Dy5Lu3O12 (I212121) was studied in ML-r2SCAN and HSE06, where its effective g33 along the optimum direction equals 0 mV m/N.
Within ML-DFT (r2SCAN), Ag3Mg2NbO6 (P3112) is found to have an effective g33 along the optimum direction of 1 mV m/N.
Within ML-DFT (r2SCAN), Ca3GeO5 (P-43m) is found to have an effective g33 along the optimum direction of 125 mV m/N.
Ag2GeS2Se (Cmc21) was studied in ML-r2SCAN+rVV10 and r2SCAN, where its effective g33 along the optimum direction equals 70 mV m/N.
Within ML-DFT (r2SCAN), Cd4AsP7 (P41212) is found to have an effective g33 along the optimum direction of 5 mV m/N.
La3WO6(BO3) (P63) was studied in ML-r2SCAN and HSE06, where its effective g33 along the optimum direction equals 36 mV m/N.
Tl3AlN4 (P321) was studied in ML-DFT (r2SCAN), where its effective g33 along the optimum direction equals 28 mV m/N.
Mg4Si3Ni2Ag6O15 (Ama2) was studied in ML-r2SCAN and HSE06, where its effective g33 along the optimum direction equals 38 mV m/N.